Y9Fe6Si10Ge6B3 (space group P4/mmm) by ML-DFT (r2SCAN) → universal anisotropy index 0.087
Sc4CuPd2Ag (space group R-3m) by ML-DFT (r2SCAN) → elastic constant (C13) 80 GPa
NaPI4 (space group P2/c) by ML-r2SCAN+rVV10 → net moment 0.000 μB/atom
ZrAs2S6 (space group P4_2/m), (201)-oriented surface by ML-DFT (r2SCAN) → tensile surface stress averaged over directions 0.18 N/m
I4/mcm CsN3(110) on R-3m Sb2Te3(0001) by ML-r2SCAN+rVV10 → shortest distance across 3.73 Å
RuCu2In5 (space group I4/mmm) by ML-DFT (r2SCAN) → wavelength (dip in reflectance) 566 nm
Ca3Pd7Si2 (space group R-3m) by ML-DFT (r2SCAN) → sunlight absorbed by an opaque piece 37.6 %
AgBiGe2Se4 (space group P2/m) by ML-r2SCAN+rVV10 → daylight through a 10 nm film 11.7 %
Sr5Y3CuSi3Ir3 (space group R3m) by ML-r2SCAN+rVV10 → rms Fermi velocity 2.89 ×10⁵ m/s
Mn6In2As (space group P-62m) by ML-DFT (r2SCAN) → states at the Fermi level 0.529 per eV per atom
Mg5SbIn2 (space group C2/c) by ML-DFT (r2SCAN) → sunlight absorbed by an opaque piece 24.0 %
C12H5Na5O2Zn6 (space group P-1) by ML-r2SCAN+rVV10 shifted to the HSE06 gap → birefringence at long wavelengths 0.249
La4NiS3 (space group P2/c) by ML-DFT (r2SCAN) → interband ε2 (0.5 eV) 53
Ta6GeBi (space group Pm-3) by ML-DFT (r2SCAN) → interband ε2 (2 eV) 27.9
KTcO4 (space group I4_1/a), I_O, in the growth that favours it most by ML-r2SCAN with HSE06 band edges (remark: further charges may be stable) → formation energy with Fermi level at valence band top (charge +1) -0.72 eV
Ac3VS7 (space group C222_1) by ML-r2SCAN shifted to the HSE06 gap → refractive index at long wavelengths 3.00